Estimates, from a fitted model

Columns: ML-estimated band gap [eV]; ML-estimated static dielectric constant; ML-estimated bulk modulus [GPa]; ML-estimated formation energy [eV/atom]
CsO0.02S0.98CN, 5.10 6.2 12.6 -0.50
BaMn0.2Sn0.8O3 (space group P63/mmc), 2.73 19.6 144 -2.55
CI3.2Br0.8, 2.34 5.3 9.4 0.28
NiAl4O7, 4.53 8.8 226 -3.09
CoOsPbO5, 1.44 19.3 66 -1.21
Sm4ScSbO9, 3.74 18.7 130 -3.39
F2, 6.13 2.82 4.01 -0.22
K2FeSi3Se8, 2.06 8.7 22.2 -0.83